# A fitted model's guesses for real and hypothetical materials (not simulated directly)

Cd2Li3SbO6 in C2/m, (131) surface plane / ML-r2SCAN meta-GGA / VBM depth below vacuum 5.66 eV